Output of a DFT surrogate for materials that may not exist (not calculations):

ML-hybrid DFT (HSE06) run on PZT 50/50 (01-18) surface (R3m, #160), from the bulk band edges finished: ionization potential = 6.1 eV
ML-hybrid DFT (HSE06) run on RaCaTiS4 (P21/m), (010) surface, from the bulk band edges finished: ionization potential = 6.6 eV
ML-hybrid DFT (HSE06) run on Tl2AgF6 (I4/mmm), (112) surface, from the bulk band edges finished: ionization potential = 8.1 eV
ML-DFT (r2SCAN) run on yttrium orthoaluminate (100) surface (Pnma, #62), from the bulk band edges finished: ionization potential = 7.1 eV
ML-r²SCAN+U run on ZrFe2O5 (11-2) surface (C2/c, #15), from the bulk band edges finished: ionization potential = 7.0 eV
ML-hybrid DFT (HSE06) run on Ga3In4ScSr6S18 (31-1) surface (C2/m, #12), from the bulk band edges finished: ionization potential = 6.3 eV
ML-hybrid DFT (HSE06) run on Fe2Cu2Ge4O13 (001) surface (P2_1/m, #11), from the bulk band edges finished: ionization potential = 9.2 eV
ML-DFT (r2SCAN) run on ReSmCs2N4 (010) surface (Pc, #7), from the bulk band edges (remark: 4f levels left out) finished: ionization potential = 3.0 eV
ML-hybrid DFT (HSE06) run on Y7Hf8Ta7Ag2O45 (P-1), (001) surface, from the bulk band edges finished: ionization potential = 7.0 eV
ML-DFT (r2SCAN) run on CuYO2 (011) surface (P2/c, #13), from the bulk band edges finished: ionization potential = 4.6 eV
ML-hybrid DFT (HSE06) run on Ba3Ga2O6 (I4/mmm), (101) surface, from the bulk band edges finished: ionization potential = 5.0 eV
ML-DFT (r2SCAN) run on Pu2HoLa6Li3O18 (112) surface (Imma, #74), from the bulk band edges (remark: 4f levels left out) finished: ionization potential = 5.3 eV
ML-hybrid DFT (HSE06) run on ZnAlMoO4 (Cmcm), (131) surface, from the bulk band edges finished: ionization potential = 5.5 eV
ML-hybrid DFT (HSE06) run on Si4N4ClF3 (P1), (001) surface, from the bulk band edges finished: ionization potential = 9.3 eV
ML-r²SCAN+rVV10 run on Cd2Hg2MgSe5 (100) surface (I-4m2, #119), from the bulk band edges finished: ionization potential = 5.7 eV
ML-DFT (r2SCAN) run on AlFeLiH6 (01-12) surface (R3, #146), from the bulk band edges finished: ionization potential = 4.6 eV
ML-hybrid DFT (HSE06) run on NaCaNi2H2P3O12 (010) surface (C2/c, #15), from the bulk band edges finished: ionization potential = 7.9 eV
ML-DFT (r2SCAN) run on strontium chromate (101) surface (Pnma, #62), from the bulk band edges finished: ionization potential = 6.6 eV
ML-DFT (r2SCAN) run on ordered Sc2Te0.5S2.5 (001) surface (C2/m, #12), from the bulk band edges finished: ionization potential = 6.0 eV
ML-DFT (r2SCAN) run on BaSb2O6 (Pbam), (100) surface, from the bulk band edges finished: ionization potential = 6.9 eV
ML-r²SCAN+U run on AlTi3LiF16 (010) surface (P-1, #2), from the bulk band edges finished: ionization potential = 11.1 eV
ML-r²SCAN+U run on rubidium cadmium chloride (210) surface (Pm-3m, #221), from the bulk band edges finished: ionization potential = 7.0 eV
ML-DFT (r2SCAN) run on CaBF5 (001) surface (C2/c, #15), from the bulk band edges finished: ionization potential = 9.8 eV
ML-r²SCAN+rVV10 run on SnMgSe2 (Pmc21), (010) surface, from the bulk band edges finished: ionization potential = 5.1 eV
ML-r²SCAN+U run on aluminum orthoborate (01-12) surface (R-3c, #167), from the bulk band edges finished: ionization potential = 8.9 eV
ML-DFT (r2SCAN) run on ordered BeTe0.6S0.4 (100) surface (I-4m2, #119), from the bulk band edges finished: ionization potential = 5.5 eV
ML-DFT (r2SCAN) run on Au3CuSc3Ca3O12 (401) surface (C2/m, #12), from the bulk band edges finished: ionization potential = 5.2 eV
ML-hybrid DFT (HSE06) run on NbYbRa2O6 (111) surface (Fm-3m, #225), from the bulk band edges finished: ionization potential = 4.5 eV
ML-hybrid DFT (HSE06) run on Cd2Hg2CaSe5 (100) surface (I-4m2, #119), from the bulk band edges finished: ionization potential = 6.0 eV
ML-hybrid DFT (HSE06) run on Th5N4H8 (24-1) surface (C2/c, #15), from the bulk band edges finished: ionization potential = 4.6 eV
ML-DFT (r2SCAN) run on PtNiC4N4 (001) surface (Cm, #8), from the bulk band edges finished: ionization potential = 6.7 eV
ML-r²SCAN+rVV10 run on Sn2UK3Se6 (001) surface (C2/m, #12), from the bulk band edges finished: ionization potential = 3.5 eV